Compound & Space group & Functional & Remark & Result \\
\hline
BaCoRhAs2 & P4/nmm & ML-r2SCAN meta-GGA & - & predicted band gap 0.0 eV \\
Hg2GeSiP4 & P-6 & ML-r2SCAN meta-GGA & - & formation energy 0.0 eV per atom \\
InAs/CdSe0.4375S0.5625 heterostructure, (001) orientation, at the in-plane lattice constant of In0.75Al0.25As & - & ML-HSE06 with spin–orbit coupling & this method failed a lab check & hole barrier from the first layer into the second 1.1 eV \\
Zn2GeF6 & P-42m & ML-HSE06 hybrid DFT & - & predicted band gap 5.2 eV \\
AgPd2O3 & P-3m1 & ML-r2SCAN meta-GGA & - & bulk modulus 123 GPa \\
amorphous germanium-silicon-selenium (19 at.% Ge, 22 at.% Si and 59 at.% Se) & - & ML-r2SCAN+rVV10 & a learned potential made the glass & formation energy -0.3 eV/atom \\
Fm-3m TaN(100) on Pnna SnWO4(010) & - & ML-r2SCAN+rVV10 & this method failed a lab check & work of separation 1.0 J/m² \\
Sr2LaSbO6 & P21/c & ML-r2SCAN meta-GGA & - & electronic permittivity 3.8 \\